Estimated by a model fitted to DFT

Calculations on P63/mmc Hf(10-10) on Fm-3m LaSb(100) with surrogate r²SCAN+rVV10 yield a work of separation of 2 J/m^2.
Calculations on Al(111) (Fm3̄m)/Cs(111) (Im3̄m) with surrogate r²SCAN+rVV10 yield a work of separation of 0.6 J/m^2.
With surrogate r²SCAN+rVV10, we obtain for FeRh(110) (Pm3̄m)/WB(112) (I4₁/amd) a work of separation of 4.44 J/m^2.
Calculations on Co₂MnSi(110) (Fm3̄m)/MgCN₂(011̄2) (R3̄m) with surrogate r²SCAN+rVV10 (remark: this method failed a lab check: work of separation) yield a work of separation of 0.56 J/m^2.
Calculations on Mg₄Nb₂O₉(0001) (P3̄c1)/BaMg₂P₂(0001) (P3̄m1) with surrogate r²SCAN+rVV10 yield a work of separation of 1.19 J/m^2.
With surrogate r²SCAN+rVV10, we obtain for KCl(110) (Fm3̄m)/CdTe(110) (F4̄3m) a work of separation of 0.49 J/m^2.
With surrogate r²SCAN+rVV10, we obtain for V(110) bonded to Al₂SiO₅(101) (andalusite type) (remark: this method failed a lab check: a work of adhesion's change between two substrates) a work of separation of 1.83 J/m^2.
With surrogate r²SCAN+rVV10, we obtain for MoP(101̄0) (P6̄m2)/Mo₂N(001) (I4₁/amd) a work of separation of 3.1 J/m^2.
With surrogate r²SCAN+rVV10, we obtain for Ta₂Ni(110) (I4/mcm)/TeO₂(101) (P4₁2₁2) (remark: this method failed a lab check: work of separation) a work of separation of 4.93 J/m^2.
With surrogate r²SCAN+rVV10, we obtain for Fm-3m Pb(111) on Fddd Ag2SeO4(001) (remark: this method failed a lab check: work of separation) a work of separation of 0.82 J/m^2.
Calculations on R-3m PdCoO2(0001) on P41212 TeO2(110) with surrogate r²SCAN+rVV10 (remark: this method failed a lab check: work of separation) yield a work of separation of 2.02 J/m^2.
Calculations on BaSnO₃(110) (Pm3̄m)/Na₂Te(110) (Fm3̄m) with surrogate r²SCAN+rVV10 yield a work of separation of 0.83 J/m^2.
With surrogate r²SCAN+rVV10, we obtain for YNi₂(100) (Fd3̄m)/Au(111) (Fm3̄m) a work of separation of 3.06 J/m^2.
With surrogate r²SCAN+rVV10, we obtain for MoS₂(0001) (P6₃/mmc)/KNdTe₂(0001) (R3̄m) a work of separation of 0.29 J/m^2.
With surrogate r²SCAN+rVV10, we obtain for Pnma Nb2C(100) on Pm-3m VTc(110) a work of separation of 3.85 J/m^2.
Calculations on AlP(110) (F4̄3m)/CsICl₂(011̄2) (R3̄m) with surrogate r²SCAN+rVV10 yield a work of separation of 0.85 J/m^2.
Calculations on YbIn(100) (Pm3̄m)/TiGa₃(112) (I4/mmm) with surrogate r²SCAN+rVV10 yield a work of separation of 2.13 J/m^2.
Calculations on NaBr(110) (Fm3̄m)/CoCr₂O₄(110) (Fd3̄m) with surrogate r²SCAN+rVV10 yield a work of separation of 0.76 J/m^2.
Calculations on LaZn(110) (Pm3̄m)/Pd₄Se(100) (P4̄2₁c) with surrogate r²SCAN+rVV10 yield a work of separation of 3.88 J/m^2.
With surrogate r²SCAN+rVV10, we obtain for SrHfO₃(010) (Pnma)/BaTiO₃(112̄0) (R3m) a work of separation of 1.47 J/m^2.
With surrogate r²SCAN+rVV10, we obtain for FeNi(001) (P4/mmm)/YB₄(001) (P4/mbm) a work of separation of 4.46 J/m^2.
Calculations on TmIn₃(111) (Pm3̄m)/LiPd(0001) (P6̄m2) with surrogate r²SCAN+rVV10 yield a work of separation of 2.59 J/m^2.
Calculations on RhSi(100) (P2₁3)/K₂PtCl₆(100) (Fm3̄m) with surrogate r²SCAN+rVV10 (remark: this method failed a lab check: work of separation) yield a work of separation of 0.44 J/m^2.
With surrogate r²SCAN+rVV10, we obtain for TaB₂(101̄2) (P6/mmm)/TiAl₃(001) (I4/mmm) a work of separation of 3.82 J/m^2.
With surrogate r²SCAN+rVV10, we obtain for SmSI(0001) (R3̄m)/PrBr₃(101̄0) (P6₃/m) a work of separation of 0.21 J/m^2.
Calculations on Nb₃Pt(111) (Pm3̄n)/PdCoO₂(011̄5) (R3̄m) with surrogate r²SCAN+rVV10 yield a work of separation of 4.42 J/m^2.
With surrogate r²SCAN+rVV10, we obtain for I4/mmm Y2BiO2(103) on Fm-3m Ar(100) (remark: this method failed a lab check: work of separation) a work of separation of 0.17 J/m^2.
With surrogate r²SCAN+rVV10, we obtain for YIr₂(100) (Fd3̄m)/Ni₃S₂(011̄2) (R32) a work of separation of 3.33 J/m^2.
Calculations on TiAl(101) bonded to Mg-terminated MgB₂(0001) (aluminium diboride type) with surrogate r²SCAN+rVV10 (remark: this method has passed no lab check, and failed one on pairs that react) yield a work of separation of 2.39 J/m^2.
With surrogate r²SCAN+rVV10, we obtain for MgBr₂(0001) (P3̄m1)/LaNbO₄(221̄) (C2/c) a work of separation of 0.5 J/m^2.
Calculations on Co₂Al₉(001) (P2₁/c)/WC(101̄0) (P6̄m2) with surrogate r²SCAN+rVV10 yield a work of separation of 4.02 J/m^2.
With surrogate r²SCAN+rVV10, we obtain for NbPd₃(101) (I4/mmm)/Ti₅Al₂C₃(0001) (R3̄m) a work of separation of 4.26 J/m^2.